Approximate values from a learned model for known or invented materials (not first-principles results):

We ran ML-r2SCAN on the VGe2–Si (110) interface, with Pt segregation and found that its interface energy per unit area is 0.45 J/m².
When the Pt2Ge–α-Ga2O3 (0001) interface is calculated with ML-r2SCAN, the interface energy per unit area is 1.28 J/m².
When the LaPd5–Si (001) interface, with Bi segregation is calculated with ML-r2SCAN, the interface energy per unit area is -0.72 J/m².
We ran ML-r2SCAN on the PtSn–AlAs (110) interface and found that its interface energy per unit area is 0.78 J/m².
When the ZrIr3–ZnSe (001) interface is calculated with ML-r2SCAN, the interface energy per unit area is 0.66 J/m².
We ran ML-r2SCAN on the Au2Pb–AlGaSb2 (001) interface and found that its interface energy per unit area is 0.23 J/m².
When the Mo3Si–AlN (000-1) interface is calculated with ML-r2SCAN, the interface energy per unit area is 2.62 J/m².
When the Lu3Si5–ZnSe (001) interface is calculated with ML-r2SCAN, the interface energy per unit area is -0.44 J/m².
When Ni on BP(110) is calculated with ML-r2SCAN, the interface energy per unit area is 1.25 J/m².
When the LaH2–AlGaN2 (000-1) interface is calculated with ML-r2SCAN, the interface energy per unit area is 0.50 J/m².
We ran ML-r2SCAN on RuZn3 on CdS(000-1) and found that its interface energy per unit area is 0.55 J/m².
We ran ML-r2SCAN on the YRh5–In2AsP (110) interface and found that its interface energy per unit area is -1.03 J/m².
When V5Si3 on N-terminated diamond(111) is calculated with ML-r2SCAN, the interface energy per unit area is 5.05 J/m².
When the Be–BP (110) interface is calculated with ML-r2SCAN, the interface energy per unit area is 2.23 J/m².
We ran ML-r2SCAN on the Hf2Pd–O-terminated diamond (110) interface and found that its interface energy per unit area is -4.38 J/m².
When VZn3 on ZnSe(001) is calculated with ML-r2SCAN, the interface energy per unit area is 0.92 J/m².